Estimated by a model fitted to DFT

Within ML-estimated r2SCAN+rVV10, P6/mmm TaB₂(101̄1) on a Pm3̄m ZrIr₃(100) substrate is found to have a separation work of 5.17 J/m^2.